Estimates, from a fitted model

# ML-estimated shear modulus [GPa]
Zr3InC (space group Pm-3m): 82
Ca₂FeTlPO₃: 41.0
In2LuPt14: 70
Ba₂PtSi₂: 25.9
FeMo: 97
Ba₀.₉₂Au₄Sb₂.₈Sn₉.₂: 21.9
Ta₂Ba₃: 10.0
TiB1.8518P0.1182: 231